| Compound | Symmetry | Theory | Remark | Result |
|---|---|---|---|---|
| MgCo₂Se₄ | Fd-3m | ML-DFT (r2SCAN) | - | predicted bandgap energy 0.70 eV |
| cubic Pt(110) contact to orthorhombic YBO₃(100) | - | ML-r2SCAN+rVV10 with HSE06 band edges | this method failed a lab check | n-SBH 3.95 eV |
| ZnIn₂TiO₆ | R3 | ML-hybrid DFT (HSE06) | without LO-TO splitting | ω_max(Γ) 691 cm-1 |
| (21-30)-oriented Mg₁₆Mn₇AlFe₂₄ surface | P6₃/mmc | ML-DFT (r2SCAN) | - | surface formation energy 1.57 J/m^2 |
| Sc3S4 | C2/m | ML-DFT (r2SCAN) | without LO-TO splitting | ω_max(Γ) 349 cm-1 |
| Fm-3m PbS(100) on P-6m2 InSe(0001) | - | ML-r2SCAN+rVV10 with HSE06 band edges | - | band offset VBM(PbS) − VBM(InSe) 1.18 eV |
| Li6BaSr3P2H8 | P-1 | ML-DD-RSH-CAM with spin-orbit coupling | - | predicted bandgap energy 2.61 eV |
| non-crystalline B₂₀Fe₆₃Si₄Zr₁₃ | - | ML-DFT (r2SCAN) | a learned potential made the glass | energy of formation -0.07 eV atom⁻¹ |